According to ML-r²SCAN, trigonal NbCo2Ni4 (space group P-3m1, #164) has an interband ε2 (0.75 eV) of 64. At the ML-r²SCAN level, tetragonal Cu2MnAlSe4 (space group I-4, #82) (calculated at 300 K) shows a four phonon percent of heat carrying phonons scattering of 17.5.